# Values estimated by a neural network for possibly hypothetical materials (not first-principles results)

Calculations on monoclinic promethium aluminum oxide (PmAlO3) in P2_1/m with ML-GW (G0W0 from r²SCAN) (remark: 4f levels left out) yield an estimated band-gap energy of 6.58 eV. Calculations on rhombohedral nickel gallium oxide (Ni6Ga2O9) in R-3 with ML-r²SCAN+U, with HSE06's ε∞ yield a static dielectric constant ε_0 of 11.3. Calculations on orthorhombic Ra2LaCu2CoO7 in Pmmm with ML-r²SCAN+U yield an electron effective mass m* of 0.84 m_e. Calculations on Mo2P in Pnma with ML-r²SCAN yield an estimated band-gap energy of 0.00 eV. Calculations on monoclinic rubidium lithium barium chloride (RbLiBaCl4) in P2/m with ML-r²SCAN+rVV10 yield an electron effective mass m* of 0.59 m_e. With an ML model of a dielectric-dependent hybrid+SOC, we obtain for the β-Sc2S3/β-(InxGa1−x)2O3 (x = 0.125) heterojunction grown on β-Ga2O3(−201) (remark: this method failed a lab check) a valence-band offset (first layer minus the second layer) of 0.21 eV. With ML-r²SCAN, we obtain for the (001) face of monoclinic iron cobalt germanide (Fe5CoGe6) in P2/m a γ_surf of 1.28 J m-2. With ML-HSE, we obtain for the (11-23) surface of LaInSn3Se5 in R3m (from the bulk band edges) an ionization potential of 4.05 eV. With ML-HSE, we obtain for a potassium self-interstitial (K_i) in triclinic KIn3As6SO13 in P-1 (remark: further charges may be stable) a (+/0) thermodynamic transition level above the valence band edge of 2.87 eV. With ML-r²SCAN, we obtain for a triclinic RhTa7V7ReO40(010) slab in P1 a γ_surf of 0.77 J m-2. Calculations on CsNiH3 in P63/mmc with ML-r²SCAN yield a valence-band hole effective mass of 1.85 m_e. Calculations on Sb-Se-Lu glass (42 at.% Se and 15 at.% Lu, balance Sb) with ML-r²SCAN+rVV10 (remark: a learned potential made the glass) yield a formation energy per atom of -0.53 eV atom⁻¹. With ML-r²SCAN, we obtain for a largely disordered ScV/amorphous HfO2 gate stack (remark: a learned potential made the glass) a rigid work of separation of 4.41 J m-2. With ML-r²SCAN, we obtain for tetragonal titanium manganese germanide (Ti4Mn5Ge) in P4/mmm an estimated band-gap energy of 0.00 eV. Calculations on Ti3Ge(110) deposited on CaSnF6(01-12) with ML-r²SCAN+rVV10 with HSE06 band edges (remark: this method failed a lab check) yield an electron injection barrier of 0.76 eV. Calculations on a Rb2HgO2(001)/YTaO4(010) junction with ML-r²SCAN+rVV10 (remark: this method failed a lab check) yield an interface separation energy of 0.26 J m-2.